A machine-learned model estimated all of the following values to approximate the stated functional; they are not calculations or measurements. Some random noise has been added.

Here the relaxed work of separation (cost per unit area of detaching the film, with the impurity on the more favourable face) for the Cu(111)-on-Mo2N(001) (anti-anatase structure) interface carrying 2.8 O atoms per square nanometre (remark: this method has passed no lab check, and failed one on pairs that react) is given by ML-estimated r2SCAN+rVV10 as 2.5 J/m2.
Estimated defect-pair binding energy for one Pt atom in an interstitial position next to Sb at a site normally held by Al in θ-Al2O3 (remark: all defects neutral) (ML-estimated HSE06): about 2.01 eV.
For interstitial Na taken up by an empty Al lattice site in wurtzite AlN, we find the ML-estimated HSE06 neutral complex binding energy to be 7.8 eV.
Based on ML-estimated r2SCAN, the interfacial dopant segregation energy for a substitutional C atom at the interface of Bi (arsenic type) on Ge(001) (remark: an idealized interface) is estimated at -0.05 eV.
ML-estimated HSE06 puts the defect-pair binding energy for one Sc atom in an interstitial position immediately neighbouring a substitutional Co atom in silicon (remark: all defects neutral) at 2.2 eV.
[ML-estimated HSE06] The pairwise binding energy for the 1NN complex of one Se atom in place of a host F atom with Na substituting for Ca in CaF2 (Fm-3m) (remark: all defects neutral) is 2.2 eV.
Using ML-estimated r2SCAN, we find that the segregation energy (final minus initial energy as the dopant leaves the semiconductor interior for the best interface site) for an interface between YB2 and Si(111) containing an interstitial Fe atom (remark: an idealized interface) is about -1.7 eV.
